Estimates from a network trained on simulations for possibly hypothetical materials (not calculations).

BaCaCdP2 [P63/mmc], at 300 K by ML-r²SCAN+rVV10 -> isotopically pure κph 2.70 W/m-K
K2Cd2InBiTe6 [C2/c], temperature: 300 by ML-DFT-r2SCAN -> Tr(κL)/3 of the isotopically pure material at 300 K (BTE, r2SCAN functional) 0.41 W/m-K